These calculated values have been blurred a little, so none is exact

Calculations on Ca migration by the vacancy mechanism in ZnO in P63mc (wurtzite, on Zn's site, paired with a vacancy of Zn, charge -2) with approximate HSE06 yield an energy barrier for diffusion (excluding formation) (within the (0 0 1) plane) of 1.56 eV.
Calculations on B occupying one Al site and one Li atom in place of a host Al atom on neighbouring sites in wurtzite AlN in P63mc with approximate HSE06 yield a pair binding energy for a Fermi level at the conduction band's bottom of 0 eV.
Calculations on He on interstitial sites with charge 0 in rhombohedral YOF with approximate HSE06 yield a hopping barrier for long-range diffusion (within the (0 0 1) plane) of 1.65 eV.
With approximate HSE06, we obtain for the Si-on-Sb substitution with the Sb monovacancy as its nearest neighbour in zinc-blende GaSb (remark: Si_Sb–v_Sb(-2) can rearrange into a lower defect; the host may rearrange around Si_Sb–v_Sb(-2); Si_Sb–v_Sb can rearrange into a lower defect) a 0/-2 level relative to the VBM of 0.54 eV.
With approximate HSE06, we obtain for the N monovacancy paired with the V_Si defect at nearest-neighbour distance in β-Si3N4 (remark: v_Si can rearrange into a lower defect) an energy gain upon v_N(-1) + v_Si(-2) → v_N–v_Si(-3) of 5 eV.
Calculations on the nearest-neighbour pair of Ca on the Zr sublattice and La on the Zr sublattice in monoclinic ZrO2 in P21/c with approximate HSE06 (remark: the host may rearrange around Ca_Zr–La_Zr(-1)) yield a -1/-3 thermodynamic level (from VBM) of 1.78 eV.
Calculations on C vacancy in 3C-SiC in F-43m with approximate HSE06 yield an energy of the +1/0 transition above the valence band top of 1.4 eV.
With approximate HSE06, we obtain for N at an O site beside N at an O site in alpha-quartz SiO2 in P3221 a transition level above valence band (-1/-2) of 4.72 eV.
Calculations on a single W vacancy as a nearest neighbour of a single P atom replacing Se in bulk 2H-WSe2 with approximate HSE06 (remark: P_Se–v_W(+1) can rearrange into a lower defect; P_Se–v_W can rearrange into a lower defect) yield an energy gain upon P_Se(0) + v_W(0) + h⁺ → P_Se–v_W(+1) of 0.63 eV.
Calculations on the La_Zr-Ta_Hf complex in Hf0.5Zr0.5O2 in hafnia's polar orthorhombic form, with Hf and Zr in alternate (001) planes with approximate HSE06 (remark: some electrons of La_Zr–Ta_Hf(-4) may be the host's own) yield a -1/-4 transition level relative to the CBM (downward) of 0.39 eV.
Calculations on the F_O-F_i complex in bixbyite In2O3 with approximate HSE06 yield a transition level above valence band (+1/0) of 0.24 eV.
Calculations on aluminum substituting for yttrium paired with substitutional aluminum on the yttrium sublattice in bixbyite Y2O3 with approximate HSE06 yield a ε(0/-1) referenced to the valence band edge of 5.22 eV.